AlAs0.25P0.75/Al0.3125Ga0.6875P on AlAs0.6875P0.3125(001) was studied in ML-HSE06 + SOC, where its estimated Eg(first layer) equals 1.96 eV. Within ML-DFT (r2SCAN), tetragonal Sc₈ZnPt (#87) is found to have a product of electrical resistivity ρ and carrier mean free path λ of 29.4 ×10⁻¹⁶ Ω m². Within ML-DFT (r2SCAN), tetragonal LaMgZn₂Al (#119) is found to have a reflectivity at 450 nm of 56.1 %. Pt4ZrCu5 (P4/mmm) was studied in ML-DFT (r2SCAN), where its negative ratio of transverse to axial strain equals 0.361. Vanadium incorporated on the Mg sublattice in tetragonal MgMo₂O₅ (#86) (at the allowed chemical potentials that minimize its formation energy) was studied in ML-r2SCAN with HSE06 band edges (remark: further charges may be stable), where its formation energy at the VBM for charge state +1 equals -0.70 eV. Within ML-r2SCAN and r2SCAN+rVV10, Na3As (P63/mmc) is found to have a highest polar longitudinal optical phonon frequency of 224 cm⁻¹. monoclinic Be₂NiSi (#11) was studied in ML-DFT (r2SCAN), where its reflectivity at 450 nm equals 46.5 %. the strontium oxide (110)/CuAu (101) interface was studied in ML-r2SCAN+rVV10 (remark: this method failed a lab check), where its Young–Dupré contact angle equals 93 °. CdC10N2H8Br2 (Cmmm) was studied in ML-r2SCAN+rVV10, where its universal elastic anisotropy (AU) equals 9.2. Within ML-DFT (r2SCAN), hexagonal Ta₃Nb₁₄V₁₄Sn₃ (#193) is found to have a width of the energy range where the principal components of Re ε differ in sign of 0.000 eV. orthorhombic Sr₂In₂O₅ (100) covered by hexagonal niobium diselenide (0001) was studied in ML-r2SCAN+rVV10, where its smallest cross-interface atomic separation equals 2.05 angstrom. monoclinic Ba₆HfAs₂S₃ (#12) was studied in ML-DFT (r2SCAN), where its abs. cross section per particle volume (small sphere in water, 700–1350 nm) equals 10.9 μm²/μm³.